Surrogate-model predictions

| crystal | symmetry | system | functional | remark | result |
|---|---|---|---|---|---|
| zinc-blende AsGa | - | I–Se defect pair (IAs–SeAs) | ML-predicted hybrid DFT (HSE06) | - | pairing energy for I_As^{×} + Se_As^{•} → (I_As-Se_As)^{•} (positive = bound) 0.08 eV |
| trigonal GeO2 | P3121 | B diffusing interstitially, α-quartz, neutral | ML-DFT (r2SCAN) | - | migration barrier 1.93 eV |
| bixbyite In2O3 | Ia-3 | F on O's site next to interstitial Fe | estimated hybrid DFT (HSE06) | shallow levels aren't counted | (3+/2+) CTL below the CBM 1.11 eV |
| 2H-WSe2 | P63/mmc | F on Se's site next to interstitial Be | ML-hybrid DFT (HSE06) | shallow levels aren't counted | (0/1-) CTL above the VBM 1.41 eV |
| cubic InP | F-43m | vanadium diffusing interstitially, zinc-blende, +4 charge state | estimated DFT (r2SCAN) | - | migration barrier 1.84 eV |
| 3C-SiC | F-43m | B on Si's site next to Pd on Si's site | ML-estimated hybrid DFT (HSE06) | shallow levels aren't counted | (1+/0) CTL above the VBM 0.4 eV |
| alpha-quartz O2Si | - | B–Cu defect pair (B_Si–Cu_i) | ML-estimated hybrid DFT (HSE06) | - | pairing energy for B_Si′ + Cu_i′ → (B_Si-Cu_i)′′ (positive = bound) -0.35 eV |
| m-O2Zr | - | Al–Re defect pair (AlZr–ReZr) | ML-hybrid DFT (HSE06) | - | pairing energy for neutral defects (positive = bound) 3.12 eV |